Surrogate-model predictions

According to surrogate r2SCAN, vacancy-mediated K diffusion in SiC [P63mc] (4H, on C's site, paired with a vacancy of C, charge -2) has a migration energy of 4.06 eV. According to ML-predicted HSE06, the P-on-S substitution in the first coordination shell of one Hf atom in place of a host Mo atom in 2H-MoS2 [P63/mmc] has a fixed-charge binding energy (q = -2) of -0.43 eV.